Estimates from a network trained on simulations for materials that may not exist

| compound | symmetry | method | result |
|---|---|---|---|
| Ge$_{2}$LaRh$_{5}$Sr | P4/mmm, #123 | ML-r²SCAN | interband ε2 (5 eV) 7.26 |
| Ga$_{6}$Mg$_{4}$MoRh$_{4}$Ta$_{2}$Ti$_{2}$ | C2/m, #12 | ML-r²SCAN | reflectance (650 nm) 56.1 % |